{"compound": "Nb₂RuIrMn₂", "space_group": "P2/m, #10", "method": "ML-GGA-PBEsol", "bulk modulus [GPa]": 260}
{"compound": "HgGaPaCl6", "space_group": "P-31c", "method": "ML-r2SCAN meta-GGA", "electronic permittivity by r2SCAN": 3.65}
{"compound": "orthorhombic bismuth(III) fluoride", "method": "ML-HSE06 hybrid DFT", "predicted band gap [eV]": 6.19}
{"compound": "trigonal Sc₂C(011̄1)/rhombohedral Ba₃As₂O₈(011̄2) interface", "method": "ML-r2SCAN+rVV10", "remark": "this method failed a lab check", "work of separation [J/m²]": 1.23}
{"compound": "rubidium metaarsenite", "space_group": "Pbcm, #57", "system": "O–Rb exchange defect, charge: 0", "method": "ML-r2SCAN meta-GGA", "energy to exchange two nearby atoms [eV]": 3.97}
{"compound": "LiCaGaAsS", "space_group": "R3̄m, #166", "method": "ML-HSE06+D3", "energy of formation [eV/atom]": -1.28}
{"compound": "bilayer Ca(SH)2", "method": "ML-r2SCAN+rVV10", "remark": "this method failed a lab check", "work of separation [J/m²]": 0.288}
{"compound": "ordered GeSe₀.₅S₀.₅", "space_group": "P2₁/m, #11", "system": "hydrogen at an interstitial site (Hᵢ), at the defect's most favorable μ limit", "method": "ML-r2SCAN+rVV10 with HSE06 band edges", "remark": "further charges may be stable", "formation energy with Fermi level in mid gap [eV]": 1.58}
{"compound": "CaTiVCoO₆", "space_group": "Pm, #6", "method": "ML-HSE06 hybrid DFT", "electronic permittivity": 5.49}
{"compound": "CaCuPtO₄", "space_group": "C2/c, #15", "method": "ML-r2SCAN meta-GGA", "static permittivity": 10.4}
{"compound": "Sr0.5Pb0.5SnO3/LaGa0.5In0.5O3 on KTaO3(001)", "method": "an ML model of a dielectric-dependent hybrid + spin-orbit coupling", "remark": "this method failed a lab check", "electron barrier from the first layer into the second [eV]": 1.47}
{"compound": "GaSb/AlₓGa₁₋ₓSb (x = 0.4375) heterojunction, pseudomorphic on InAs(001)", "method": "ML-HSE06 + spin-orbit coupling", "remark": "this method failed a lab check", "electron barrier from the first layer into the second [eV]": 0.33}
{"compound": "Ti₄S₇", "space_group": "C2/m, #12", "method": "ML-HSE06 hybrid DFT", "predicted band gap [eV]": 0.00}
{"compound": "Sr3Al3N5", "space_group": "P-1", "method": "ML-r2SCAN meta-GGA", "predicted band gap [eV]": 2.67}
{"compound": "FrIn5Se8", "space_group": "C2/m", "method": "ML-r2SCAN meta-GGA", "energy of formation [eV/atom]": -0.82}
{"compound": "Ag7Ge", "space_group": "Fm-3m", "system": "Ge migration by the vacancy mechanism, path: the easiest", "method": "ML-r2SCAN on a learned potential's paths", "migration barrier [eV]": 0.98}
{"compound": "Ir(100)/monolayer HfS₂", "method": "ML-r2SCAN+rVV10", "unrelaxed work of separation [J/m²]": 2.03}
{"compound": "ullmannite-type BiIrTe", "method": "ML-r2SCAN meta-GGA", "electronic permittivity": 23.5}
{"compound": "silicon monophosphide", "space_group": "P3̄m1, #164", "system": "temp. 300 K", "method": "ML-r2SCAN meta-GGA", "isotopically pure lattice thermal conductivity [W/(m K)]": 68}
{"compound": "PbSnₓTi₁₋ₓO₃ (x = 0.5)/LaScO₃ heterojunction, pseudomorphic on CaHfO₃(001)", "method": "an ML model of a dielectric-dependent hybrid + spin-orbit coupling", "remark": "this method failed a lab check", "hole barrier from the first layer into the second [eV]": 0.78}
{"compound": "Rh₃Te₄", "space_group": "P6₃/m, #176", "system": "(101̄0) facet", "method": "ML-RPBE", "adsorption energy of H by RPBE [eV]": -0.31}
{"compound": "cubic SrCl₂(110)/α-SrBr₂(001) interface", "method": "ML-r2SCAN+rVV10", "remark": "this method failed a lab check", "work of separation [J/m²]": 0.47}
{"compound": "Cd6Te5S", "space_group": "P31m", "system": "neutral Te vacancy, Te-rich", "method": "ML-r2SCAN+rVV10", "defect formation energy [eV]": 2.36}
{"compound": "SrLa₂O₄", "space_group": "R3̄m, #166", "system": "(011̄5) facet", "method": "ML-RPBE", "adsorption energy of C by RPBE [eV]": 4.46}
{"compound": "ordered In₀.₅Ga₀.₅F₃", "space_group": "Pbcn, #60", "system": "(121) facet", "method": "ML-r2SCAN+D4", "surface energy [J/m2]": 0.84}
{"compound": "Ra₂Mn(OK)₆", "space_group": "P2₁/c, #14", "method": "ML-r2SCAN+U", "remark": "without LO-TO splitting", "top optical phonon [cm-1]": 473}
{"compound": "TiC(100)/monolayer PtSe₂", "method": "ML-r2SCAN+rVV10 with HSE06 band edges", "remark": "this method failed a lab check", "electron barrier [eV]": 0.65}
{"compound": "amorphous Ge–As–S (31 at.% Ge, 59 at.% As and 10 at.% S)", "method": "ML-r2SCAN+D3", "remark": "a learned potential made the glass", "predicted gap without tail states [eV]": 1.28}
{"compound": "Ra9V6Sn2S12O13", "space_group": "P63", "method": "ML-r2SCAN meta-GGA", "mean linear thermal expansion at 300 K [ppm/K]": 12.6}
{"compound": "RbSnS", "space_group": "C222₁, #20", "method": "ML-r2SCAN meta-GGA", "electronic permittivity by r2SCAN": 5.98}
{"compound": "WPd₉Cu₂", "space_group": "P4/mmm, #123", "method": "ML-r2SCAN meta-GGA", "phonon-limited resistivity at 300 K [μΩ cm]": 26.0}
{"compound": "τ-boride Hf₂Co₂₁B₆", "system": "neutral cobalt vacancy (VCo), cobalt-rich environment", "method": "ML-r2SCAN meta-GGA", "defect formation energy [eV]": 1.31}